ML-r²SCAN gives a neutral Nb vacancy in Nb2SiF (P63/mmc) (Nb-rich) a defect formation energy of 1.3 eV.
ML-r²SCAN+U gives neutral V_O in MgTeO3 (Pnma) (O-rich) a defect formation energy of 3.6 eV.
ML-r²SCAN+rVV10 predicts that a neutral Sb vacancy in PrCuSb2 (P4/nmm) (Sb-rich) has a defect formation energy of 1.2 eV.
ML-r²SCAN+U predicts that neutral V_O in Na4CoO3 (Cc) (O-rich) has a defect formation energy of 4.6 eV.
ML-r²SCAN predicts that neutral V_Ca in CaSiBi2 (Cmcm) (Ca-rich) has a defect formation energy of 2.7 eV.
ML-r²SCAN gives neutral v_N in V2CaN4 (C2/m) (N-rich) a defect formation energy of 1.8 eV.
ML-r²SCAN gives a neutral Ga vacancy in Ta3Ga (Pm-3n) (Ga-rich) a defect formation energy of 3.4 eV.
ML-r²SCAN predicts that neutral V_O in La2Sn2O5 (P2/c) (O-rich) has a defect formation energy of 4.5 eV.
ML-HSE predicts that neutral V_O in Sn3UO6 (P-4m2) (O-rich) has a defect formation energy of 3.9 eV.
ML-r²SCAN predicts that neutral V_O in CsSr7Ir4Ta4O24 (P1) (O-rich) has a defect formation energy of 4.1 eV.
ML-r²SCAN predicts that neutral V_Ac in Li2AcAlS4 (P3121) (Ac-rich) has a defect formation energy of 9.9 eV.
ML-r²SCAN predicts that neutral V_Sc in Rb11Sc13H2Se3S20 (P1) (Sc-rich) has a defect formation energy of 1.4 eV.
ML-r²SCAN predicts that a neutral Li vacancy in Li2Pt3 (P-3m1) (Li-rich) has a defect formation energy of 1.7 eV.
ML-r²SCAN+rVV10 predicts that neutral V_Se in Ag2CdSiTe2Se2 (C2) (Se-rich) has a defect formation energy of 2.0 eV.
ML-r²SCAN gives neutral V_Ca in Ca2CdSi4Ge2Se9 (P21/c) (Ca-rich) a defect formation energy of 4.9 eV.
ML-r²SCAN predicts that neutral V_Ca in Ba2CaSi3Au3 (P-6m2) (Ca-rich) has a defect formation energy of 3.3 eV.
ML-r²SCAN gives neutral V_S in Ni3S (Cmcm) (S-rich) a defect formation energy of 3.0 eV.
ML-r²SCAN+rVV10 gives neutral V_C in Ba2Cd2Mo3CN2 (C2/m) (C-rich) a defect formation energy of 2.1 eV.
ML-r²SCAN predicts that neutral V_N in ScNb5N5 (C2/m) (N-rich) has a defect formation energy of 2.7 eV.
ML-r²SCAN predicts that neutral V_Pt in Ti2Pt2InBi (I-42d) (Pt-rich) has a defect formation energy of 3.2 eV.
ML-r²SCAN predicts that neutral V_S in InSiPS (Pmn21) (S-rich) has a defect formation energy of 2.5 eV.
ML-r²SCAN predicts that neutral V_Co in CoSiTe (P21/c) (Co-rich) has a defect formation energy of 2.6 eV.
ML-r²SCAN predicts that neutral V_O in In3BiO6 (R-3) (O-rich) has a defect formation energy of 3.5 eV.
ML-r²SCAN predicts that neutral V_O in Ba2Hf7O16 (R-3) (O-rich) has a defect formation energy of 6.4 eV.
ML-r²SCAN+U gives a neutral O vacancy in VBO3 (R-3c) (O-rich) a defect formation energy of 6.5 eV.
ML-r²SCAN gives neutral V_Ge in La4Mg7Ge6 (C2/m) (Ge-rich) a defect formation energy of 2.5 eV.
ML-r²SCAN gives neutral V_K in K7Au3Ir2 (I4/mmm) (K-rich) a defect formation energy of 0.7 eV.
ML-r²SCAN predicts that neutral V_Na in Na2MnOsO6 (I4/m) (Na-rich) has a defect formation energy of 3.5 eV.
ML-r²SCAN+rVV10 gives neutral V_Li in Li4ZnGe2TeSe6 (Cc) (Li-rich) a defect formation energy of 3.0 eV.
ML-r²SCAN gives neutral V_Ca in Ca2AuGe3 (P6/mmm) (Ca-rich) a defect formation energy of 3.1 eV.
ML-r²SCAN predicts that a neutral Mg vacancy in MgNi7O8 (P3m1) (Mg-rich) has a defect formation energy of 6.0 eV.
ML-r²SCAN predicts that neutral V_Au in BaAu2Sb4 (Fddd) (Au-rich) has a defect formation energy of 0.7 eV.